Within ML-DFT-r2SCAN, tetragonal Mg4CrTi3 (space group P4/mmm) is found to have a transverse sound speed of 3.54 km/s.